Learned estimates of DFT results for possibly hypothetical materials.

When the (100) surface of MnHfSe3 [Ama2] (from the bulk band edges) is calculated with ML-hybrid DFT (HSE06), the E_vac − E_VBM is 5.91 eV.

We ran ML-hybrid DFT (HSE06) on the (011) surface of CeTi3O8 [Cmce] (from the bulk band edges) and found that its E_vac − E_VBM is 8.18 eV.

When the (111) surface of ScN [Fm-3m] (from the bulk band edges) is calculated with ML-hybrid DFT (HSE06), the E_vac − E_VBM is 3.16 eV.

We ran ML-r²SCAN+U on the (01-1) surface of MnNb2O6 [P1] (from the bulk band edges) and found that its E_vac − E_VBM is 6.65 eV.

We ran ML-hybrid DFT (HSE06) on the (111) surface of In3YO6 [Ia-3] (from the bulk band edges) and found that its E_vac − E_VBM is 7.30 eV.

When the (001) surface of BaSO4 [Pnma] (from the bulk band edges) is calculated with ML-DFT (r2SCAN), the E_vac − E_VBM is 7.34 eV.

We ran ML-hybrid DFT (HSE06) on the (010) surface of Ba2TaS3N [Cmcm] (from the bulk band edges) and found that its E_vac − E_VBM is 5.35 eV.

When the (11-20) surface of Na3VO3S [R3c] (from the bulk band edges) is calculated with ML-DFT (r2SCAN), the E_vac − E_VBM is 4.83 eV.

We ran ML-hybrid DFT (HSE06) on the (211) surface of Ba2As2O7 [Pm-3] (from the bulk band edges) and found that its E_vac − E_VBM is 7.71 eV.

When the (010) surface of CuMnO3 [P-1] (from the bulk band edges) is calculated with ML-hybrid DFT (HSE06), the E_vac − E_VBM is 7.42 eV.

When the (010) surface of La2NiMoO6 [P21/c] (from the bulk band edges) is calculated with ML-r²SCAN+U, the E_vac − E_VBM is 4.57 eV.

When the (001) surface of Tl3LaY2S6 [C2/m] (from the bulk band edges) is calculated with ML-r²SCAN+rVV10, the E_vac − E_VBM is 4.30 eV.